Surrogate-model predictions

* bixbyite diindium trioxide, Re–H complex (Re_In–Hᵢ): ML-HSE06 (remark: shallow levels aren't counted) trap level Et − Ev (+3/+2) 1.97 eV
* zinc-blende ZnTe, Ca–Cl complex (Ca_Zn–Cl_Te): surrogate HSE06 Eb (energy released on pairing) for EF = Ev + Eg/2 0.52 eV
* β-Ga2O3 (space group C2/m), Re on Ga's site next to interstitial C: estimated HSE06 Eb (energy released on pairing) for Re_Ga••• + Cᵢ•• → (Re_Ga–Cᵢ)••••• -2.04 eV
* ceria (CeO2), pair made of a Ge-on-Ce substitution and a N-on-O substitution: ML-HSE06 Eb (energy released on pairing) for Ge_Ce× + N_O••••••• → (Ge_Ce–N_O)••••••• 1.44 eV
* monoclinic HfO2 (space group P21/c), Cd on Hf's site next to Ti on Hf's site: ML-estimated HSE06 Eb (energy released on pairing) for Cd_Hf× + Ti_Hf× → (Cd_Hf–Ti_Hf)× 0.33 eV
* zinc-blende boron monoarsenide, migration of the La interstitial, triply positive: estimated r2SCAN migration barrier 2.28 eV
* 4H-carborundum, P–Zr complex (P_C–Zr_C): ML-estimated HSE06 (remark: shallow levels aren't counted) trap level Et − Ev (+3/+2) 0.5 eV
* diamond-cubic carbon, migration of the Re interstitial, net charge 0: ML-HSE06 migration barrier 2.95 eV
* diamond cubic elemental silicon, Co–Si complex (Coᵢ–Siᵢ): surrogate HSE06 Eb (energy released on pairing) for p-type limit, EF = Ev -0.28 eV
* β-trisilicon tetranitride (space group P6₃/m), P–vacancy complex (P_N–V_Si): ML-HSE06 (remark: shallow levels aren't counted) trap level Et − Ev (+3/+2) 0.65 eV
* h-boron nitride (space group P6₃/mmc), Sb–Mn complex (Sb_B–Mnᵢ): ML-predicted HSE06 Eb (energy released on pairing) for Sb_B× + Mnᵢ• → (Sb_B–Mnᵢ)• 1.52 eV
* HfZrO4 (space group Pc), Fe on Zr's site next to La on Zr's site, an ordered alloy: surrogate HSE06 (remark: shallow levels aren't counted) trap level Et − Ev (-3/-4) 5.37 eV
* α-aluminum(III) oxide, Ag–F complex (Ag_Al–F_O): surrogate HSE06 Eb (energy released on pairing) for Ag_Al′′ + F_O′ → (Ag_Al–F_O)′′′ 0.91 eV
* zinc-blende AlAs (space group F-43m), Sn on Al's site next to a vacancy of As: ML-estimated HSE06 (remark: shallow levels aren't counted) trap level Et − Ev (+2/0) 0.95 eV
* B4 zinc monoxide, Hf–Sn complex (Hf_Zn–Sn_Zn): ML-predicted HSE06 Eb (energy released on pairing) for Hf_Zn•• + Sn_Zn• + e⁻ → (Hf_Zn–Sn_Zn)•• 0.03 eV
* bulk 2H-moly disulfide, migration of the Ru interstitial, net charge 0: ML-predicted r2SCAN migration barrier 1.38 eV